Estimates, from a fitted model

Columns: ML-estimated band gap [electron volts]; ML-estimated static dielectric constant
NiPr2SrO6 1.14 18.6
BiI0.1Br0.9 0.31 26.8
SrBa2Sc2O6 4.79 22.4
Rb3Sb2F9 (space group P-3m1, No. 164) 5.06 8.7
Rb0.6Te0.4BrCl2 2.21 6.4
Cu2CdGeS0.3Se3.7 1.32 12.3
Li2Sn0.9V0.1O3 (space group C2/m) 3.44 14.5
TaLi7S6 2.99 10.3
AgNdBaTe3 1.47 15.2
Cs3Sb0.18Bi1.82Cl9 3.05 11.1
V1.95Co0.05O5 1.93 18.2
Tm6Se2O13 4.31 11.8
Mg0.27Ni0.73O 3.86 10.3
Br6Pb3.8Fe0.2Se (space group Imm2, No. 44) 2.24 28.5
KAl0.2Te1.8O6 1.94 12.2
Mg2ZnCu2Se2O2 2.17 17.4
Ge0.97Sn0.03Se2 2.30 9.5
Zn6Al4B14O33 6.83 8.0
Al0.95Zn0.05Sb0.92S0.08 1.42 12.9
Zr3Ba4SiO12 (space group I4mm, No. 107) 4.85 32.3
SrFBi0.8Tm0.2O2 (space group P4/nmm, No. 129) 3.32 22.5
AgHfKS3 2.02 22.4
Ag3SBr0.3I0.7 1.01 15.0
SrSn1.92Si0.08Se4 1.40 25.0
Y4ZrS4O4 2.48 18.8
Al2Zn0.08Cu0.92O4 2.88 9.2
Ba3Sn2Cs2S8 3.01 10.7
Na4.2K0.8CoO4 1.26 8.8
Ba2AsSbS5 1.95 18.1
Eu2PH2Cl 1.54 11.0
Hf0.9Sn0.1O2 5.61 19.3
Cs2Pt2FBr5 (space group Pm-3m) 1.91 6.3